ML-r2SCAN+rVV10 gives amorphous B21.9Al12.7P3.8O61.5 (remark: a learned potential made the glass) an average cation coordination number of 3.56.